* Ca6Cu22Ga (100) surface in Fm-3m, #225: ML-r²SCAN surface energy 1.11 J/m^2